formula, symmetry, theory, plasma frequency [eV]
CrBi, Fm-3m, ML-r2SCAN+rVV10, 5.3
MnAg2Sn2, P-3m1, ML-r²SCAN, 5.1
AcPt2Sn3, I4/mmm, ML-r²SCAN, 4.0
SrRhCu, C2/m, ML-r²SCAN, 2.8